These calculated values have been blurred a little, so none is exact

With approximate HSE06 hybrid DFT, we obtain for Zr on Hf's site next to a vacancy of O in monoclinic HfO2 (P21/c) a binding energy (positive if they attract) (Zr_Hf(0) + v_O(+1) → Zr_Hf–v_O(+1)) of 0.35 eV.

Calculations on V(Ga)-O(N) in GaN with approximate HSE06 hybrid DFT yield a transition level above valence band (0/-1) of 1.73 eV.